Rough figures, taken from calculations and perturbed at random

[approximate HSE06] w-AlN, Zr_Al substitution beside a Mg_Al substitution: (0/-1) level measured from the valence band maximum = 4.68 eV
[approximate HSE06] monoclinic ZrO2 [P21/c], one F atom in an interstitial position and a single Si atom replacing Zr side by side (remark: Si_Zr–F_i(+1) can rearrange into a lower defect; Si_Zr–F_i can rearrange into a lower defect; the host may rearrange around Si_Zr–F_i(+1); the host may rearrange around Si_Zr–F_i(+2)): +2/+1 charge-state transition energy above the VBM = 0.65 eV